# Values estimated by a neural network for real and hypothetical materials (not calculations)

We ran ML-r²SCAN, quasi-harmonic to first order on orthorhombic Rh<sub>2</sub>Ir (Cmcm, No. 63) and found that its mean linear thermal expansion coefficient at 300 K from r2SCAN is 8 10⁻⁶/K. We ran ML-r2SCAN on cubic InW<sub>7</sub> (Im-3m, No. 229) and found that its orientation-averaged linear expansion coefficient α(300 K) is 5 10⁻⁶/K. When monoclinic Zr<sub>2</sub>GaGe<sub>3</sub> (P2<sub>1</sub>/m, No. 11) is calculated with ML-r²SCAN, quasi-harmonic to first order, the mean linear thermal expansion coefficient at 300 K from r2SCAN is 11 10⁻⁶/K. We ran ML-r²SCAN, quasi-harmonic to first order on monoclinic HfTiNb<sub>2</sub>C<sub>4</sub> (P2/m, No. 10) and found that its mean linear thermal expansion coefficient at 300 K from r2SCAN is 6 10⁻⁶/K. When ZrC (Fm-3m) is calculated with ML-r2SCAN, the orientation-averaged linear expansion coefficient α(300 K) is 6 10⁻⁶/K. We ran ML-r2SCAN on tetragonal Ta<sub>5</sub>Ge<sub>3</sub> (P4<sub>2</sub>/mnm, No. 136) and found that its orientation-averaged linear expansion coefficient α(300 K) is 7 10⁻⁶/K. We ran ML-r2SCAN on monoclinic AlNSBr<sub>3</sub> (P2<sub>1</sub>/c, No. 14) and found that its orientation-averaged linear expansion coefficient α(300 K) is 27 10⁻⁶/K. When rhombohedral BaRh (R-3m, No. 166) is calculated with ML-r²SCAN, quasi-harmonic to first order, the mean linear thermal expansion coefficient at 300 K from r2SCAN is 14 10⁻⁶/K.